Estimated by a model fitted to DFT

We ran estimated r²SCAN+rVV10 on a NbGe2(10-10)/FeP2(010) junction (remark: this method failed a lab check: work of separation) and found that its ideal work of separation (W_sep) is 2.67 J/m².
When P63/mmc Lu(10-11) on P213 RhSi(100) is calculated with estimated r²SCAN+rVV10, the ideal work of separation (W_sep) is 3.64 J/m².
When a TiB2(0001)/MgB9N(01-15) junction is calculated with estimated r²SCAN+rVV10 (remark: this method failed a lab check: work of separation), the ideal work of separation (W_sep) is 5.2 J/m².
When a Pt(111) coating on Sr-ended orthorhombic perovskite-type SrZrO3(010) is calculated with estimated r²SCAN+rVV10 (remark: this method failed a lab check: a work of adhesion's change between two substrates), the separation work is 1.22 J/m².
We ran estimated r²SCAN+rVV10 on a MoC(10-10)/TiGa3(112) junction and found that its ideal work of separation (W_sep) is 3.3 J/m².
When a Ni(111)/Mo5Si3(110) junction is calculated with estimated r²SCAN+rVV10, the ideal work of separation (W_sep) is 4.31 J/m².
When P63/mmc Hf(0001) on P21/c Ca3WO6(010) is calculated with estimated r²SCAN+rVV10 (remark: this method failed a lab check: work of separation), the ideal work of separation (W_sep) is 2.96 J/m².
When P63/mmc Ti(0001) on P4mm BaTiO3(110) is calculated with estimated r²SCAN+rVV10 (remark: this method failed a lab check: work of separation), the ideal work of separation (W_sep) is 2.8 J/m².
We ran estimated r²SCAN+rVV10 on a VNi3(001)/PtSi(100) junction and found that its ideal work of separation (W_sep) is 4.28 J/m².
We ran estimated r²SCAN+rVV10 on an AuSn(0001)/Cu(100) junction and found that its ideal work of separation (W_sep) is 2.56 J/m².
We ran estimated r²SCAN+rVV10 on a B13C2(0001)/SrMg(100) junction and found that its ideal work of separation (W_sep) is 2.94 J/m².
We ran estimated r²SCAN+rVV10 on a hexagonal Co(0001)/Mg3Sb2(0001) junction (remark: this method failed a lab check: work of separation) and found that its ideal work of separation (W_sep) is 1.92 J/m².
When Im-3m Mo(110) on Pnma BaCeO3(001) is calculated with estimated r²SCAN+rVV10 (remark: this method failed a lab check: work of separation), the ideal work of separation (W_sep) is 2.03 J/m².
We ran estimated r²SCAN+rVV10 on an ErMg(111)/YFeO3(110) junction (remark: this method failed a lab check: work of separation) and found that its ideal work of separation (W_sep) is 3.3 J/m².
When a TiAl(110)/ZrB2(0001) junction is calculated with estimated r²SCAN+rVV10, the ideal work of separation (W_sep) is 5.34 J/m².
We ran estimated r²SCAN+rVV10 on Cmcm FeAl6(100) on F-43m GaSb(110) (remark: this method failed a lab check: work of separation) and found that its ideal work of separation (W_sep) is 1.36 J/m².
When a Tm2O2S(0001)/GaPO4(0001) junction is calculated with estimated r²SCAN+rVV10, the ideal work of separation (W_sep) is 1.47 J/m².
When a Li(110)/GdTaO4(010) junction is calculated with estimated r²SCAN+rVV10 (remark: this method failed a lab check: work of separation), the ideal work of separation (W_sep) is 1.45 J/m².
We ran estimated r²SCAN+rVV10 on an YB4(100)/TaSe3(10-1) junction and found that its ideal work of separation (W_sep) is 1.31 J/m².
When a Sr3Ti2O7(001)/AgScSe2(10-14) junction is calculated with estimated r²SCAN+rVV10, the ideal work of separation (W_sep) is 0.86 J/m².
We ran estimated r²SCAN+rVV10 on I4/mmm ZrH2(101) on I-42d CuAlS2(110) (remark: this method failed a lab check: work of separation) and found that its ideal work of separation (W_sep) is 1.13 J/m².
When a CoF2(100)/CeO2(110) junction is calculated with estimated r²SCAN+rVV10, the ideal work of separation (W_sep) is 0.67 J/m².
We ran estimated r²SCAN+rVV10 on an IrO2(100)/OsAl2(101) junction (remark: this method failed a lab check: work of separation) and found that its ideal work of separation (W_sep) is 4.94 J/m².
When a NiB(010)/NiSb2(010) junction is calculated with estimated r²SCAN+rVV10, the ideal work of separation (W_sep) is 1.51 J/m².
We ran estimated r²SCAN+rVV10 on a Pd(111)/Gd2BiO2(101) junction and found that its ideal work of separation (W_sep) is 2.32 J/m².
We ran estimated r²SCAN+rVV10 on a NdOCl(001)/KNbO3(010) junction and found that its ideal work of separation (W_sep) is 0.94 J/m².
We ran estimated r²SCAN+rVV10 on an Ag(100)/NaErS2(0001) junction (remark: this method failed a lab check: work of separation) and found that its ideal work of separation (W_sep) is 0.36 J/m².
When a PaAs2(001)/InN(10-10) junction is calculated with estimated r²SCAN+rVV10 (remark: this method failed a lab check: work of separation), the ideal work of separation (W_sep) is 1.77 J/m².
We ran estimated r²SCAN+rVV10 on a Mo(100)/RbCl(110) junction (remark: this method failed a lab check: work of separation) and found that its ideal work of separation (W_sep) is 0.55 J/m².
We ran estimated r²SCAN+rVV10 on a RuAl(110) coating on Al-ended 211 MAX-type V2AlC(0001) (remark: this method has passed no lab check, and failed one on pairs that react) and found that its separation work is 4.03 J/m².
We ran estimated r²SCAN+rVV10 on a Pt2Si(101)/NiSi(001) junction and found that its ideal work of separation (W_sep) is 2.75 J/m².
We ran estimated r²SCAN+rVV10 on a Cu3Al(100)/Ti6O(10-10) junction and found that its ideal work of separation (W_sep) is 3.49 J/m².